Neural-network predictions for materials that may not exist (not simulated directly)

| Crystal | Symmetry | Case | Method | Result |
|---|---|---|---|---|
| triclinic Al₃Au₂ | P-1 | - | ML-DFT (r2SCAN) | S-wave velocity VS 2.05 km s⁻¹ |
| orthorhombic NbTaEuYbSi₂ | P222₁ | - | ML-DFT (r2SCAN) | imaginary part of the dielectric constant due to interband transitions at 1.25 eV 21.8 |
| UCoGe3 | Cmmm | - | ML-DFT (r2SCAN) | worst-axis ρ0λ 59 ×10⁻¹⁶ Ω m² |
| tetragonal ZnZrY | P4/nmm | - | ML-DFT (r2SCAN) | unscreened free-carrier plasma energy ħω_p 3.21 eV |
| Nb7Co6Au6Zn2Sn7 | Amm2 | - | ML-DFT (r2SCAN) | net spin moment 0.000 μB/atom |
| HfCo2Si3GeTe7 | P21 | neutral Ge vacancy, Ge-rich | ML-DFT (r2SCAN) | formation energy before relaxation 0.98 eV |
| HoTe(100)/cubic LaAlO₃(100) junction | - | - | ML-r2SCAN+rVV10 | minimum distance across the interface d_min 2.23 Å |
| Hf2Mg6Zr4Rh3N3 | Cmmm | - | ML-DFT (r2SCAN) | imaginary part of the dielectric constant due to interband transitions at 0.75 eV 44.3 |